Machine-learning estimates, not calculations

## NbSe2(0001) on top of NaO(0001)
estimated r²SCAN+rVV10 results
remark: this method failed a lab check: work of separation
work of separation W_sep: 0.65 J/m2

## CuAu(101) on Ti-ended Ti2AlN(0001) (211 MAX structure)
estimated r²SCAN+rVV10 results
remark: this method has passed no lab check, and failed one on pairs that react
work of separation W_sep: 4.33 J/m2

## P4/nmm ZrSiS(001) on I23 Bi12GeO20(100)
estimated r²SCAN+rVV10 results
remark: this method failed a lab check: work of separation
work of separation W_sep: 0.67 J/m2

## Ba3MgNb2O9(01-11) on top of PtP2(100)
estimated r²SCAN+rVV10 results
work of separation W_sep: 1.17 J/m2

## Ti(0001) on a Ta2C(01−11) (anti-CdI2 type) substrate
estimated r²SCAN+rVV10 results
remark: this method has passed no lab check, and failed one on pairs that react
work of separation W_sep: 4.41 J/m2

## AlPO4(0001) on top of Sr4P2O(101)
estimated r²SCAN+rVV10 results
work of separation W_sep: 2.22 J/m2

## CoPt(100) on top of cubic GaN(110)
estimated r²SCAN+rVV10 results
remark: this method failed a lab check: work of separation
work of separation W_sep: 2.4 J/m2

## CuGaS2(101) on top of SrN6(113)
estimated r²SCAN+rVV10 results
work of separation W_sep: 0.68 J/m2

## CuAu(101) on top of MgAs4(100)
estimated r²SCAN+rVV10 results
remark: this method failed a lab check: work of separation
work of separation W_sep: 1.18 J/m2

## Co2AlSi2(01-11) on top of Y2C(0001)
estimated r²SCAN+rVV10 results
work of separation W_sep: 2.78 J/m2

## HfMo2(111) on top of Na2S(111)
estimated r²SCAN+rVV10 results
remark: this method failed a lab check: work of separation
work of separation W_sep: 1.21 J/m2

## KBr(100) on top of HfO2(010) [Pbca]
estimated r²SCAN+rVV10 results
work of separation W_sep: 0.56 J/m2

## R3m InSe(0001) on F-43m CdS(110)
estimated r²SCAN+rVV10 results
work of separation W_sep: 0.22 J/m2

## VN(100) on top of SrTe(100)
estimated r²SCAN+rVV10 results
remark: this method failed a lab check: work of separation
work of separation W_sep: 0.61 J/m2

## fcc Co(110) on top of Lu(10-11)
estimated r²SCAN+rVV10 results
work of separation W_sep: 4 J/m2

## Li(110) on top of LaLuO3(001)
estimated r²SCAN+rVV10 results
remark: this method failed a lab check: work of separation
work of separation W_sep: 1.23 J/m2

## Cmcm ScGe(010) on Fm-3m SnTe(110)
estimated r²SCAN+rVV10 results
remark: this method failed a lab check: work of separation
work of separation W_sep: 1.11 J/m2

## KYS2(10-14) on top of tetragonal PbTiO3(100)
estimated r²SCAN+rVV10 results
work of separation W_sep: 1.71 J/m2

## Cu(110) on top of SrZrN2(10-14)
estimated r²SCAN+rVV10 results
remark: this method failed a lab check: work of separation
work of separation W_sep: 1.99 J/m2

## Ta(110) on a TiC(110) (rock salt type) substrate
estimated r²SCAN+rVV10 results
remark: this method has passed no lab check, and failed one on pairs that react
work of separation W_sep: 5.25 J/m2

## SrUO4(01-12) on top of CaI2(0001)
estimated r²SCAN+rVV10 results
work of separation W_sep: 0.23 J/m2

## ZrPtGe(100) on top of Hf3Te2(001)
estimated r²SCAN+rVV10 results
work of separation W_sep: 1.59 J/m2

## Sc5Ge3(10-10) on top of MnGa(001)
estimated r²SCAN+rVV10 results
work of separation W_sep: 3.11 J/m2

## Zr3O(0001) on top of Ni3Ge(111)
estimated r²SCAN+rVV10 results
work of separation W_sep: 4.41 J/m2

## ScNi2(100) on top of ThGe(100)
estimated r²SCAN+rVV10 results
work of separation W_sep: 2.67 J/m2

## NiGe(011) on top of BaTe2(112)
estimated r²SCAN+rVV10 results
remark: this method failed a lab check: work of separation
work of separation W_sep: 0.98 J/m2

## Pm-3n Mo3Ge(110) on P63/mmc Lu(10-11)
estimated r²SCAN+rVV10 results
work of separation W_sep: 3.84 J/m2

## Ca(111) on top of InGaO3(0001)
estimated r²SCAN+rVV10 results
remark: this method failed a lab check: work of separation
work of separation W_sep: 3.08 J/m2

## MnIr(110) on top of Pd(110)
estimated r²SCAN+rVV10 results
work of separation W_sep: 4.5 J/m2

## SrNb4O6(001) on top of PaAs(100)
estimated r²SCAN+rVV10 results
work of separation W_sep: 2.15 J/m2

## Co(0001) on a NbSi2(0001) (C40 type) substrate
estimated r²SCAN+rVV10 results
remark: this method has passed no lab check, and failed one on pairs that react
work of separation W_sep: 4.26 J/m2

## Tl(0001) on Ti-ended Ti3SiC2(0001) (312 MAX structure)
estimated r²SCAN+rVV10 results
remark: this method has passed no lab check, and failed one on pairs that react
work of separation W_sep: 2.36 J/m2